Estimates for ideal, clean interfaces

## film of RuO2(100) on YB2(11-20)
ML-r²SCAN+rVV10 results
work of separation: 5.2 J/m²

## Li(110)/YVO4(110) interface
ML-r²SCAN+rVV10 results
remark: this method failed a lab check: a work of adhesion's change between two substrates
work of separation: 1.3 J/m²

## film of ZrRh3(111) on YCu5(10-10)
ML-r²SCAN+rVV10 results
work of separation: 3.7 J/m²

## R-3m B13C2(0001) on I4/mcm TiSb2(112)
ML-r²SCAN+rVV10 results
work of separation: 2.96 J/m²